Output of a DFT surrogate for possibly hypothetical materials:

Calculations on RbSeO2F (space group P2_1/m) with ML-r²SCAN yield a position of the strongest infrared absorption band of 792 1/cm. Calculations on HgMgTe2 (space group I-42d) with ML-r2SCAN+rVV10 yield an effective hole mass parallel to the ab plane of 0.74 m0. With ML-r2SCAN+rVV10, we obtain for Ge4SeSO14 (space group I4mm) a D_calc of 4.03 g cm⁻³. With ML-r2SCAN with HSE06 band edges, we obtain for the interface between tantalum trialuminide and germanium(111) (remark: this method failed a lab check) a barrier height Φ_Bp of 0.10 eV. Calculations on Tl2ZnZrSe4 (space group I-42m) with ML-r2SCAN+rVV10 yield a D_calc of 6.69 g cm⁻³. Calculations on NiCoP4O12 (space group C2/c) with ML-r²SCAN yield a cohesive energy per atom of 5.31 eV per atom. With ML-r²SCAN, we obtain for In2Ag6SbAsP2Se12 (space group P-6m2) a ħω_p (intraband, unscreened) of 1.40 eV. Calculations on Ti3Rh2Au3 (space group P-62m) with ML-r²SCAN yield a reflectance (λ = 633 nm) of 54.2 %. With ML-r²SCAN, we obtain for Rb2Al2Sb2O7 (space group P-3m1) a formation energy per atom including spin-orbit coupling of -2.33 eV per atom. With ML-r2SCAN+rVV10, we obtain for K4Mn2Te3S3 (space group P-3m1) a transport spin polarization of 98 %. With ML-r2SCAN shifted to the HSE06 gap + SOC, we obtain for Mn6WO12 (space group R-3) a direct absorption edge (α = 10 μm⁻¹) of 2.33 eV. With ML-r²SCAN, we obtain for Sr2Zn3 (space group Cmcm) an imaginary part of the dielectric constant due to interband transitions at 2 eV of 7.5. With ML-HSE06, we obtain for HgI2 (space group P4_2/nmc) a normal-incidence reflectance below the band gap of 0.152. Calculations on CaCr3Ga3Fe8O22 (space group P4/mmm) with ML-r2SCAN+U and HSE06 yield a normal-incidence reflectance below the band gap of 0.149. With ML-r²SCAN, we obtain for Y6Os5Zn (space group F-43m) an imaginary part of the dielectric constant due to interband transitions at 1 eV of 44.9. Calculations on BaC3P3O9NH10 (space group P-1) with ML-r²SCAN yield a F_vib including zero-point energy at 50 K of 181.0 meV per atom. Calculations on Ta4WSi3 (space group R3) with ML-r²SCAN yield a 44 component of the elastic stiffness tensor in Voigt notation of 118.9 GPa. Calculations on Dy3NiAlSe7 (space group P6_3) with ML-r2SCAN shifted to the HSE06 gap yield a refractive index at 589 nm (E ⊥ c) of 2.90. Calculations on C7H14BrN10O6Sm (space group P-1) with ML-r2SCAN+rVV10 yield a bulk modulus B of 22 GPa. With ML-r²SCAN, we obtain for La3Ca2Au2Ga4 (space group Immm) an imaginary part of the dielectric constant due to interband transitions at 0.75 eV of 42.3. Calculations on AgYSiTe4 (space group I-4) (at T = 300 K) with ML-r2SCAN+rVV10 yield a % of heat-carrying phonon scattering from 4ph processes of 14.2. With ML-r2SCAN + SOC, we obtain for Cs2CaNb6Cl18 (space group P-1) an energy separation of the spin-split conduction bands of 0.0 meV. With ML-r²SCAN, we obtain for NbPt3 (space group Fm-3m) a 12 component of the elastic stiffness tensor in Voigt notation of 235 GPa. Calculations on Sr8Gd15AuO32 (space group C2/m) with ML-HSE06 yield a largest atomic magnetic moment of 6.9 μB.